Estimated by a model fitted to DFT

crystal & method & remark & work of separation W$_{sep}$ [J/m^2] \\
\hline
cubic HoTe(100)/B2 NdHg(110) & ML-r²SCAN+rVV10 & - & 1.33 \\
La(001) bonded to SrHfO$_{3}$(001) & ML-r²SCAN+rVV10 & this method failed a lab check: a work of adhesion's change between two substrates & 1.43 \\
cubic SrTl(111)/orthorhombic CaSc$_{2}$O$_{4}$(001) & ML-r²SCAN+rVV10 & this method failed a lab check: work of separation & 0.93 \\
Fm-3m Na2Se(110) on Imma BaPbO3(001) & ML-r²SCAN+rVV10 & - & 0.99 \\
Cmcm SrSn(001) on Cmcm NiB(110) & ML-r²SCAN+rVV10 & - & 1.86 \\
tetragonal TiAl(001)/hexagonal Cr$_{2}$AlC(0001) & ML-r²SCAN+rVV10 & - & 5.37 \\
L12 VRh$_{3}$(100)/tetragonal SmSF(001) & ML-r²SCAN+rVV10 & this method failed a lab check: work of separation & 2.63 \\
P63/mmc Hf(0001) on Pm-3m CoAl(110) & ML-r²SCAN+rVV10 & - & 4.39 \\
ζ-Fe2N-type V$_{2}$C(110)/cubic ZnSe$_{2}$(110) & ML-r²SCAN+rVV10 & this method failed a lab check: work of separation & 3.8 \\
Pnma IrGe(011) on I222 Ag2BaSnSe4(001) & ML-r²SCAN+rVV10 & this method failed a lab check: work of separation & 0.83 \\
cubic ScAl$_{3}$(100)/tetragonal Ba$_{2}$ZnN$_{2}$(001) & ML-r²SCAN+rVV10 & this method failed a lab check: work of separation & 1.97 \\
P4/mmm FePt(001) on Pm-3m FeCo(110) & ML-r²SCAN+rVV10 & - & 5.16 \\
cubic CdTe(110)/tetragonal MnF$_{2}$(110) & ML-r²SCAN+rVV10 & - & 0.38 \\
Ir(111) bonded to corundum-structured Ga$_{2}$O$_{3}$(11$\bar{2}$0) & ML-r²SCAN+rVV10 & this method failed a lab check: a work of adhesion's change between two substrates & 1.85 \\
hexagonal Hf(10$\bar{1}$1)/orthorhombic MoGe$_{2}$(001) & ML-r²SCAN+rVV10 & - & 4.25 \\
P4132 Mo3Al2C(100) on Fm-3m MgO(100) & ML-r²SCAN+rVV10 & this method failed a lab check: work of separation & 1.54 \\
CsCl-type VTc(111)/hexagonal Cr$_{2}$AlC(0001) & ML-r²SCAN+rVV10 & - & 5 \\
face-centered cubic Rh(100)/tetragonal TiGa$_{3}$(112) & ML-r²SCAN+rVV10 & - & 4.9 \\
tetragonal TeO$_{2}$(101)/cubic NaBr(100) & ML-r²SCAN+rVV10 & - & 0.28 \\
rhombohedral MoB$_{2}$(10$\bar{1}$1)/orthorhombic RuB$_{2}$(001) & ML-r²SCAN+rVV10 & - & 4.31 \\
trigonal CaIr$_{2}$P$_{2}$(10$\bar{1}$0)/hexagonal CdSe(10$\bar{1}$0) & ML-r²SCAN+rVV10 & - & 1.19 \\
orthorhombic CuTe(001)/FeB-type TiB(101) & ML-r²SCAN+rVV10 & - & 2.4 \\
cubic GaAs(110)/rhombohedral KNdS$_{2}$(0001) & ML-r²SCAN+rVV10 & - & 0.25 \\
Ibam Ti6Ge5(010) on Pm-3m YMg(110) & ML-r²SCAN+rVV10 & - & 2.45 \\
Pmmn Ag3Sn(001) on Fm-3m LaSe(100) & ML-r²SCAN+rVV10 & - & 1.3 \\
I4/mcm Ta2Ni(101) on C2/m Ni3Sn4(001) & ML-r²SCAN+rVV10 & - & 3.5 \\
RuAl(110) on TiN(110) (rock salt structure) & ML-r²SCAN+rVV10 & this method has passed no lab check, and failed one on pairs that react & 3.66 \\
Pt(111) bonded to V-terminated V$_{3}$Si(001) & ML-r²SCAN+rVV10 & this method has passed no lab check, and failed one on pairs that react & 5.05 \\
NiAl(110) on VB(111) (CrB structure) & ML-r²SCAN+rVV10 & this method has passed no lab check, and failed one on pairs that react & 3.92 \\
Fm-3m YB12(111) on Pm-3m NdZn(110) & ML-r²SCAN+rVV10 & - & 3.5 \\
NaCl-type GdSb(100)/cubic CuI(110) & ML-r²SCAN+rVV10 & this method failed a lab check: work of separation & 0.52 \\
β-Ta$_{2}$N(0001)/rhombohedral Pt$_{2}$Te$_{3}$(0001) & ML-r²SCAN+rVV10 & - & 2.22 \\